Surrogate-model predictions

AuSn4 (110) [Ccce] deposited on Ag3PS4 (100) [Pmn2_1] by ML-r2SCAN+rVV10 (remark: this method failed a lab check: work of separation) → work of separation 0.78 J/m²
NiAl(110) on N-ended MoN(11−20) (δ-MoN structure) by ML-r2SCAN+rVV10 (remark: this method has passed no lab check, and failed one on pairs that react) → work of separation 1.63 J/m²
P63/mmc Mg(10-11) on Pnma Li3PO4(100) by ML-r2SCAN+rVV10 (remark: this method failed a lab check: work of separation) → work of separation 0.43 J/m²
Re (0001) [P6_3/mmc] deposited on GeO2 (10-11) [P3_121] by ML-r2SCAN+rVV10 (remark: this method failed a lab check: work of separation) → work of separation 2.76 J/m²
Si-terminated Mo5Si3 (110) with a Cd (0001) overlayer by ML-r2SCAN+rVV10 (remark: this method has passed no lab check, and failed one on pairs that react) → work of separation 1.36 J/m²
Cmce CoGe2(201) on Pm-3m RbAu(110) by ML-r2SCAN+rVV10 (remark: this method failed a lab check: work of separation) → work of separation 0.93 J/m²
TbMg (100) [Pm-3m] deposited on SrSn (010) [Cmcm] by ML-r2SCAN+rVV10 → work of separation 1.15 J/m²
NdOCl (001) [P4/nmm] deposited on CuScO2 (11-20) [P6_3/mmc] by ML-r2SCAN+rVV10 → work of separation 0.54 J/m²
TaB (010) [Cmcm] deposited on Ni2In3 (10-10) [P-3m1] by ML-r2SCAN+rVV10 → work of separation 4.4 J/m²
Pm-3m ScAl3(110) on Pca21 CoAsS(010) by ML-r2SCAN+rVV10 (remark: this method failed a lab check: work of separation) → work of separation 2.16 J/m²
Ti3AlC (100) [Pm-3m] deposited on TaRu (101) [P4/mmm] by ML-r2SCAN+rVV10 → work of separation 4.29 J/m²
LuS (100) [Fm-3m] deposited on Co2AlSi2 (01-11) [P-3m1] by ML-r2SCAN+rVV10 → work of separation 1.95 J/m²
SrHCl (001) [P4/nmm] deposited on SrHfO3 (010) [Pnma] by ML-r2SCAN+rVV10 → work of separation 0.74 J/m²
Zr(0001) on O-ended PtCoO2(0001) (delafossite structure) by ML-r2SCAN+rVV10 (remark: this method has passed no lab check, and failed one on pairs that react) → work of separation 5.87 J/m²
Fm-3m PbSe(110) on Ibam SiSe2(010) by ML-r2SCAN+rVV10 → work of separation 0.29 J/m²
V3Sb (110) [Pm-3n] deposited on Ba2CaWO6 (112) [I4/m] by ML-r2SCAN+rVV10 (remark: this method failed a lab check: work of separation) → work of separation 2.5 J/m²
NbIr (110) [P4/mmm] deposited on YCuS2 (100) [Pnma] by ML-r2SCAN+rVV10 (remark: this method failed a lab check: work of separation) → work of separation 2.01 J/m²
VB (001) [Cmcm] deposited on NbN (10-11) [P-6m2] by ML-r2SCAN+rVV10 → work of separation 7.13 J/m²
TbMg (100) [Pm-3m] deposited on SrTe (100) [Fm-3m] by ML-r2SCAN+rVV10 (remark: this method failed a lab check: work of separation) → work of separation 0.91 J/m²
TaC (100) [Fm-3m] deposited on Mo3Ga (100) [Pm-3n] by ML-r2SCAN+rVV10 → work of separation 2.96 J/m²
LaGaO3 (110) [Pnma] deposited on Li2O (111) [Fm-3m] by ML-r2SCAN+rVV10 → work of separation 0.86 J/m²
Pd (110) [Fm-3m] deposited on Gd3BiO3 (100) [C2/m] by ML-r2SCAN+rVV10 (remark: this method failed a lab check: work of separation) → work of separation 2.88 J/m²
P6322 Ni3N(0001) on P42/mnm SnO2(100) by ML-r2SCAN+rVV10 (remark: this method failed a lab check: work of separation) → work of separation 2.07 J/m²
Fm-3m RbF(100) on Pm-3m CsCl(100) by ML-r2SCAN+rVV10 → work of separation 0.25 J/m²